# Learned estimates of DFT results for real and hypothetical materials (not calculations)

Within ML-r2SCAN meta-GGA, Rh3Ge4 (space group C2/m) is found to have an elastic stiffness constant C12 of 110 GPa. H3AsO4 (space group Pmn21) was studied in ML-r2SCAN meta-GGA, where its elastic stiffness constant C12 equals 19 GPa. Within ML-r²SCAN+U+rVV10, AsF4 (space group P21/c) is found to have an elastic stiffness constant C12 of 13 GPa. Within ML-r2SCAN meta-GGA, Eu2Au3Ga (space group Pmm2) is found to have an elastic stiffness constant C12 of 51 GPa. Within ML-r2SCAN meta-GGA, Ga2Cu5Ti (space group P4/mmm) is found to have an elastic stiffness constant C12 of 58 GPa. AuAg3Ga (space group Pnc2) was studied in ML-r2SCAN meta-GGA, where its elastic stiffness constant C12 equals 91 GPa. Within ML-r2SCAN meta-GGA, Mg2Sn2As3P (space group P-1) is found to have an elastic stiffness constant C12 of 41 GPa. RuMnYC2 (space group I-4m2) was studied in ML-r2SCAN meta-GGA, where its elastic stiffness constant C12 equals 146 GPa. Within ML-r2SCAN meta-GGA, Ru4LaTe12 (space group Im-3) is found to have an elastic stiffness constant C12 of 43 GPa. Within ML-r2SCAN meta-GGA, GdNi3In9 (space group R32) is found to have an elastic stiffness constant C12 of 51 GPa. Within ML-r2SCAN meta-GGA, TaGe6Mo6P12Pt2 (space group P1) is found to have an elastic stiffness constant C12 of 99 GPa. Mo2La4F5 (space group Immm) was studied in ML-r2SCAN meta-GGA, where its elastic stiffness constant C12 equals 47 GPa. Within ML-r2SCAN meta-GGA, InRh6Mo (space group P4/mmm) is found to have an elastic stiffness constant C12 of 179 GPa. RhMo5Co7Cr4V (space group P4/nmm) was studied in ML-r2SCAN meta-GGA, where its elastic stiffness constant C12 equals 125 GPa. Within ML-r2SCAN meta-GGA, InZn2Au2Sr (space group P-3m1) is found to have an elastic stiffness constant C12 of 69 GPa. Within ML-r²SCAN+U+rVV10, B2ZnBr8 (space group C2/c) is found to have an elastic stiffness constant C12 of 5 GPa. Co7Ti12PuGe3 (space group P4322) was studied in ML-r2SCAN meta-GGA, where its elastic stiffness constant C12 equals 88 GPa. Within ML-r2SCAN meta-GGA, Co6Ga2Y (space group P-4) is found to have an elastic stiffness constant C12 of 112 GPa. Within ML-r2SCAN meta-GGA, Co5Si7Mo4Ir2 (space group P-6m2) is found to have an elastic stiffness constant C12 of 175 GPa. Y3Co (space group Pnma) was studied in ML-r2SCAN meta-GGA, where its elastic stiffness constant C12 equals 33 GPa. Au6Ag9Ni4In6Zn15 (space group Pmmm) was studied in ML-r2SCAN meta-GGA, where its elastic stiffness constant C12 equals 87 GPa. BaLaTlO4 (space group Cm) was studied in ML-r²SCAN+U, where its elastic stiffness constant C12 equals 70 GPa. RhBa3As3 (space group Cmcm) was studied in ML-r2SCAN meta-GGA, where its elastic stiffness constant C12 equals 29 GPa. Au5Rh3 (space group P4/mmm) was studied in ML-r2SCAN meta-GGA, where its elastic stiffness constant C12 equals 142 GPa.